## Sr<sub>3</sub>UN<sub>4</sub> [Pmn2<sub>1</sub>, no. 31], N self-interstitial
ML-r2SCAN with HSE06 band edges results
remark: further charges may be stable
(0/-) thermodynamic transition level above the valence band edge: 1.5 eV

## Ag3AuTe2 [I4132], Ni on Ag's site
ML-DFT-HSE06 results
remark: further charges may be stable
(0/-) thermodynamic transition level above the valence band edge: 0.7 eV

## ordered Hg<sub>0.75</sub>Zn<sub>0.25</sub>Te [P-43m, no. 215], Li at the Hg position
ML-DD-RSH-CAM results
remark: further charges may be stable
(0/-) thermodynamic transition level above the valence band edge: 0.0 eV

## Ga<sub>2</sub>O<sub>3</sub> [C2/m, no. 12], Zn at the Ga position
ML-DFT-r2SCAN results
remark: further charges may be stable
(0/-) thermodynamic transition level above the valence band edge: 1.3 eV

## BiScSe<sub>3</sub> [R3m, no. 160], vacancy on the Bi sublattice
ML-DFT-HSE06 results
remark: further charges may be stable
(0/-) thermodynamic transition level above the valence band edge: 0.0 eV

## CrZr<sub>7</sub>(P<sub>2</sub>O<sub>7</sub>)<sub>8</sub> [P-1, no. 2], Li at the Cr position
ML-r2SCAN with HSE06 band edges results
remark: further charges may be stable
(0/-) thermodynamic transition level above the valence band edge: 1.1 eV

## Mg<sub>2</sub>Zn<sub>3</sub>SeS<sub>4</sub> [I-4m2, no. 119], F at the Se position
ML-DFT-HSE06 results
remark: further charges may be stable
(0/-) thermodynamic transition level above the valence band edge: 2.9 eV

## TlPt<sub>2</sub>Se<sub>3</sub> [P-3m1, no. 164], Br at the Se position
ML-DFT-HSE06 results
remark: further charges may be stable
(0/-) thermodynamic transition level above the valence band edge: 1.0 eV

## La<sub>3</sub>AlO<sub>6</sub> [Cmc2<sub>1</sub>, no. 36], Co at the Al position
ML-DFT-HSE06 results
remark: further charges may be stable
(0/-) thermodynamic transition level above the valence band edge: 2.6 eV

## ordered Mg<sub>0.25</sub>Cd<sub>0.75</sub>Te [P-43m, no. 215], In at the Cd position
ML-DD-RSH-CAM results
remark: further charges may be stable
(0/-) thermodynamic transition level above the valence band edge: 2.4 eV

## Zn<sub>2</sub>SnO<sub>4</sub> [Cmmm, no. 65], Li at the Zn position
ML-r2SCAN with HSE06 band edges results
remark: further charges may be stable
(0/-) thermodynamic transition level above the valence band edge: 1.1 eV

## AlAs [Pbca, no. 61], As self-interstitial
ML-DFT-HSE06 results
remark: further charges may be stable
(0/-) thermodynamic transition level above the valence band edge: 1.1 eV